Rough figures, taken from calculations and perturbed at random.

Next is V_Si-N_C in 3C-SiC (F-43m, #216), where approximate HSE06 puts the donor level (0/1+) above E_v at -0.3 eV.
Within the approximate HSE06 approximation, the partition energy E_part (in AlAs − in GaAs) for Zn in place of Al or Ga at the interface of AlAs on GaAs(001) (1.56×10¹⁴ per cm²) takes the value about 0.24 eV.
Method: approximate HSE06; property: metastable transition level (5+/6+) below E_c; structure: H_i-N_O in c-In2O3 (remark: N_O–H_i(+6) is lower with its parts further apart; N_O–H_i(+6) may not be converged; the host may rearrange around N_O–H_i(+6)); value: about 1.95 eV.
In this work, the valence band offset of the bottom layer with respect to the top layer for Bi2Te3 on Sb2Te2Se (remark: this method failed a lab check: barrier for holes) at the approximate r2SCAN+rVV10 with HSE06 band edges level is 0.27 eV.
In this work, the energy of segregation per defect for a (10-11) grain boundary in Ru with O substituted at the small-volume site at the approximate r2SCAN (VASP, on a learned potential's structure, grain ang: 16, mesh ang: 32, relaxed ang: 10) level is -1.45 eV.
If you need the transition level (3-/1-) above E_v for V_Si-P_Si in alpha-quartz SiO2 (P3221, #154) (remark: P_Si–v_Si(-1) has rearranged away from the named sites; the host may rearrange around P_Si–v_Si(-1); P_Si–v_Si(-3) may not be converged), approximate HSE06 gives 4.96 eV.
Using approximate HSE06, we find that the metastable donor level (0/1+) below E_c for O_i-Hf_Zr in monoclinic ZrO2 (P21/c, #14) is 4.47 eV.
The entry for vacancy-mediated Sc diffusion on the Ga sublattice in β-Ga2O3 (C2/m, #12, q=-3) (remark: r2SCAN's barrier changed by -0.47 eV from the smaller supercell to the larger, so it may not be converged in the cell's size) records the approximate r2SCAN upper limit on E_mig for (0 0 1) in-plane diffusion as about 3.0 eV.
Property: energy of segregation per defect; system: the Σ9(221) Cu GB co-doped with C at interstitial positions 1 and 3 and with O and S replacing Cu at the loose and tight sites, respectively; approximate r2SCAN (Ansatz, on a learned potential's structure, grain ang: 14, mesh ang: 45, relaxed ang: 10) value: -0.37 eV.
Applied to H interstitial migration in θ-Al2O3 (C2/m, #12, q=+1), approximate r2SCAN gives the upper limit on E_mig for (2 0 -1) in-plane diffusion as 1.58 eV.
With exchange and correlation described by approximate r2SCAN, the E_bind of the vacancy-impurity complex (attractive if > 0) for vacancy-mediated Re diffusion on the Ti sublattice in hcp Ti (P63/mmc, #194) is about 0.3 eV.
Checked the approximate HSE06 pairing energy for Fermi level at the host's own trapped hole's level (energy released on pairing) for F_O-F_O in hafnium zirconium oxide (HfZrO4) (Pc, #7, an ordered alloy) and got about -0.11 eV.
Estimated pairing energy for neutral pair from neutral constituents (energy released on pairing) for H_i-Si_Y in cubic Y2O3 (approximate HSE06): 3.35 eV.
